# A fitted model's guesses for known or invented materials (not calculations)

ML-r²SCAN+U predicts that Sr2AlV2CrO11 (P3m1) has a predicted volume deformation potential of the band gap a_V of 0.2 eV.
ML-r²SCAN gives spinel CuIn5S8 a predicted volume deformation potential of the band gap a_V of -5.5 eV.
ML-r²SCAN predicts that half-Heusler GdNiSb has a predicted volume deformation potential of the band gap a_V of -0.2 eV.
ML-r²SCAN+U predicts that PWO4 (P-1) has a predicted volume deformation potential of the band gap a_V of -0.4 eV.
ML-r²SCAN+U predicts that Ba3Cr3Sn2O16 (Cm) has a predicted volume deformation potential of the band gap a_V of 0.2 eV.
ML-r²SCAN+rVV10 predicts that Sn3SrS4 (Cmmm) has a predicted volume deformation potential of the band gap a_V of 3.9 eV.
ML-r²SCAN+rVV10 gives InI3 (C2/m) a predicted volume deformation potential of the band gap a_V of 2.2 eV.
ML-r²SCAN gives Y3Na3ZrS8 (P1) a predicted volume deformation potential of the band gap a_V of 1.9 eV.
ML-r²SCAN+rVV10 gives Hg2AsCl2 (C2/m) a predicted volume deformation potential of the band gap a_V of -1.5 eV.
ML-r²SCAN+rVV10 predicts that La4N2SeS2 (C2/m) has a predicted volume deformation potential of the band gap a_V of 3.5 eV.
ML-r²SCAN+rVV10 predicts that La2OSe2 (Ibam) has a predicted volume deformation potential of the band gap a_V of 3.0 eV.
ML-r²SCAN+U gives Fe24O5F43 (Pnnm) a predicted volume deformation potential of the band gap a_V of 1.1 eV.
ML-r²SCAN predicts that AuNb(AsO4)2 (P21) has a predicted volume deformation potential of the band gap a_V of 1.1 eV.
ML-r²SCAN+rVV10 gives Cs2Ge4Te6Os2Pd (P1) a predicted volume deformation potential of the band gap a_V of 0.5 eV.
ML-r²SCAN+rVV10 predicts that rubidium lanthanum mercury selenide (RbLaHgSe3) (Cmcm) has a predicted volume deformation potential of the band gap a_V of -0.3 eV.
ML-r²SCAN gives CaCu3O4 (Cmmm) a predicted volume deformation potential of the band gap a_V of -0.1 eV.